ML estimates for real and hypothetical materials (not simulated directly).

ML-r²SCAN gives tetragonal barium gold palladium silicide (Ba₂Au₄PdSi₃) (P-4m2, #115) a resistivity times mean free path along best axis of 13 ×10⁻¹⁶ Ω m².
ML-r²SCAN gives monoclinic intermetallic Sr₃Ag₄Al₇ (C2/m, #12) an interband ε2 (1.5 eV) of 28.
ML-r²SCAN+rVV10 gives monoclinic strontium chromium oxide (Sr₆CrO₅) (C2/m, #12) a magnetic moment of 0.00 μB/atom.
ML-r²SCAN gives orthorhombic holmium iridium boride (Ho₃IrB₇) (Cmcm, #63) a transverse sound speed of 3.9 km/s.